# Approximate values from a learned model for real and hypothetical materials

Ge33Sb19Nb48 glass was studied in ML-r2SCAN+rVV10 (remark: a learned potential made the glass), where its Young's modulus equals 102 GPa.
Within ML-r2SCAN+rVV10, Ta95N5 glass (mass density 2.321 g cm⁻³) (remark: a learned potential made the glass) is found to have a Young's modulus of 160 GPa.
amorphous Al48Ta44Zn8 oxide was studied in ML-r2SCAN+rVV10 (remark: a learned potential made the glass), where its Young's modulus equals 113 GPa.
Within ML-r2SCAN+rVV10, 69.6ZrO2–15.8Ta2O5–10.8Nb2O5–3.8SiO2 glass (mol%) (remark: a learned potential made the glass) is found to have a Young's modulus of 112 GPa.
B0.53Y0.4Ca0.07O0.544N0.614 glass was studied in ML-r2SCAN+rVV10 (remark: a learned potential made the glass), where its Young's modulus equals 95 GPa.
amorphous Sn75Al16Sb7Zn2 oxide was studied in ML-r2SCAN+rVV10 (remark: a learned potential made the glass), where its Young's modulus equals 133 GPa.
70.5SiO2–15.6P2O5–13.9HfO2 glass (mol%) was studied in ML-r2SCAN+rVV10 (remark: a learned potential made the glass), where its Young's modulus equals 64 GPa.
C29B25N24Si22 glass (mass density 2.620 g cm⁻³) was studied in ML-r2SCAN+rVV10 (remark: a learned potential made the glass), where its Young's modulus equals 257 GPa.
Within ML-r2SCAN+rVV10, Ag38Se42Te20 glass (remark: a learned potential made the glass) is found to have a Young's modulus of 32.2 GPa.
As19Si19Se62 glass was studied in ML-r2SCAN+rVV10 (remark: a learned potential made the glass), where its Young's modulus equals 13.0 GPa.
amorphous Sb76Ge24 oxide was studied in ML-r2SCAN+rVV10 (remark: a learned potential made the glass), where its Young's modulus equals 67 GPa.
Within ML-r2SCAN+rVV10, 68Al2O3–32P2O5 glass (mol%) (remark: a learned potential made the glass) is found to have a Young's modulus of 100 GPa.
Within ML-r2SCAN+rVV10, Hf37Si39H11O13 glass (mass density 2.606 g cm⁻³) (remark: a learned potential made the glass) is found to have a Young's modulus of 152 GPa.
Within ML-r²SCAN, glassy W57B27Mo16 (remark: a learned potential made the glass; the modulus is about 15% above a fully relaxed glass's) is found to have a Young's modulus of 269 GPa.
amorphous Ta74Hf19Nb7 oxide was studied in ML-r2SCAN+rVV10 (remark: a learned potential made the glass), where its Young's modulus equals 97 GPa.
Within ML-r2SCAN+rVV10, 60Ta2O5–40ZnO glass (mol%) (remark: a learned potential made the glass) is found to have a Young's modulus of 93 GPa.
Within ML-r2SCAN+rVV10, As38P11Sb22Se29 glass (remark: a learned potential made the glass) is found to have a Young's modulus of 24.2 GPa.
Within ML-r2SCAN+rVV10, 40.8Nb2O5–59.2HfO2 glass (mol%) (remark: a learned potential made the glass) is found to have a Young's modulus of 94 GPa.
Within ML-r2SCAN+rVV10, glassy Ge0.96Zr0.04O1.19N0.54 (remark: a learned potential made the glass) is found to have a Young's modulus of 80 GPa.
Within ML-r2SCAN+rVV10, Sc22Te60Se18 glass (remark: a learned potential made the glass) is found to have a Young's modulus of 25.8 GPa.
Within ML-r2SCAN+rVV10, 31Al2O3–59.2WO3–9.9Y2O3 glass (mol%) (remark: a learned potential made the glass) is found to have a Young's modulus of 66 GPa.
Within ML-r2SCAN+rVV10, 44SnO2–31WO3–25SiO2 glass (mol%) (remark: a learned potential made the glass) is found to have a Young's modulus of 64 GPa.
Within ML-r²SCAN, glassy Ti53Ta27Fe20 (remark: a learned potential made the glass; the modulus is about 15% above a fully relaxed glass's) is found to have a Young's modulus of 100 GPa.
Within ML-r2SCAN+rVV10, amorphous Ta50Si36Ti14 oxide (remark: a learned potential made the glass) is found to have a Young's modulus of 79 GPa.
Within ML-r²SCAN, glassy Co67Hf27B6 (remark: a learned potential made the glass; the modulus is about 15% above a fully relaxed glass's) is found to have a Young's modulus of 138 GPa.
Within ML-r2SCAN+rVV10, Sb30Ge27Se37S6 glass (remark: a learned potential made the glass) is found to have a Young's modulus of 27.3 GPa.
Ge14Se62S24 glass was studied in ML-r2SCAN+rVV10 (remark: a learned potential made the glass), where its Young's modulus equals 11.5 GPa.
amorphous Si57Zr25Al18 oxide was studied in ML-r2SCAN+rVV10 (remark: a learned potential made the glass), where its Young's modulus equals 80 GPa.
Within ML-r2SCAN+rVV10, Ge39Sb26S18Te17 glass (remark: a learned potential made the glass) is found to have a Young's modulus of 34.6 GPa.
Within ML-r2SCAN+rVV10, 43.9Ta2O5–37.4GeO2–13.8Y2O3–4.9Na2O glass (mol%) (remark: a learned potential made the glass) is found to have a Young's modulus of 86 GPa.
glassy Fe60Hf22B18 was studied in ML-r²SCAN (remark: a learned potential made the glass; the modulus is about 15% above a fully relaxed glass's), where its Young's modulus equals 144 GPa.
Within ML-r2SCAN+rVV10, Y27Si29B26N18 glass (mass density 2.934 g cm⁻³) (remark: a learned potential made the glass) is found to have a Young's modulus of 184 GPa.